ML-HSE predicts that C on P's site in IrPTe (Pbca) (remark: further charges may be stable) has a (0/1-) CTL above the VBM of 0.26 eV.

ML-HSE predicts that a vacancy on the Cl sublattice in trigonal Cl6 In1 Pb1 Sc1 (P312, No. 149) (remark: further charges may be stable) has a (0/1-) CTL above the VBM of 2.60 eV.

ML-HSE gives a substitutional N impurity at the S site in tetragonal Ag1 Cu1 Hg1 S4 Si1 (I-4, No. 82) (remark: further charges may be stable) a (0/1-) CTL above the VBM of 0.52 eV.

ML-r²SCAN with HSE06 band edges gives a substitutional Cd impurity at the Hg site in tetragonal Hg1 Mg1 S4 Zn2 (I-42m, No. 121) (remark: further charges may be stable) a (0/1-) CTL above the VBM of 3.02 eV.

ML-DD-RSH-CAM predicts that a vacancy on the O sublattice in monoclinic Lu1 O6 Y3 (C2, No. 5) (remark: further charges may be stable) has a (0/1-) CTL above the VBM of 6.47 eV.

ML-HSE predicts that Ni on Li's site in Li7TaO6 (R3) (remark: further charges may be stable) has a (0/1-) CTL above the VBM of 4.88 eV.

ML-r²SCAN with HSE06 band edges gives a substitutional Mg impurity at the Y site in tetragonal F1 O1 Y1 (P4/nmm, No. 129) (remark: further charges may be stable) a (0/1-) CTL above the VBM of 1.33 eV.

ML-HSE gives V on Hf's site in Ba7Hf(BO3)6 (R-3) (remark: further charges may be stable) a (0/1-) CTL above the VBM of 2.44 eV.